Estimates for ideal, clean interfaces

[surrogate r2SCAN+rVV10] cubic V3Ge (111)/trigonal Ag2BaS2 (0001) (remark: this method failed a lab check: work of separation): work of separation = 2.24 J/m²
[surrogate r2SCAN+rVV10] cubic lanthanum (111)/monoclinic Ni3Sn4 (001): work of separation = 2.44 J/m²
[surrogate r2SCAN+rVV10] Pnma P2O5(100) on F-43m AlSb(110): work of separation = 0.25 J/m²
[surrogate r2SCAN+rVV10] orthorhombic platinum dioxide (010)/orthorhombic ruthenium diantimonide (110): work of separation = 2.73 J/m²
[surrogate r2SCAN+rVV10] Be(0001) on C(110) (diamond structure) (remark: this method failed its lab check): work of separation = 3.91 J/m²
[surrogate r2SCAN+rVV10] hexagonal hafnium (0001)/tetragonal copper indium diselenide (101) (remark: this method failed a lab check: work of separation): work of separation = 2.92 J/m²
[surrogate r2SCAN+rVV10] cubic PrMg2 (110)/cubic AuZn (110): work of separation = 2.51 J/m²
[surrogate r2SCAN+rVV10] zirconium (0001) in contact with WC-terminated ditungsten carbide (110) (remark: this method has passed no lab check, and failed one on pairs that react): work of separation = 5.21 J/m²
[surrogate r2SCAN+rVV10] Au(001) on Ti-ended Ti2AlN(0001) (211 MAX structure) (remark: this method has passed no lab check, and failed one on pairs that react): work of separation = 4.43 J/m²
[surrogate r2SCAN+rVV10] cubic Co2MnGa (100)/hexagonal Sc5Ge3 (10-10): work of separation = 3.78 J/m²
[surrogate r2SCAN+rVV10] tetragonal tellurium dioxide (110)/orthorhombic yttrium fluoride (101): work of separation = 0.41 J/m²
[surrogate r2SCAN+rVV10] Pnma GaO2H(100) on F-43m CdSe(110): work of separation = 0.56 J/m²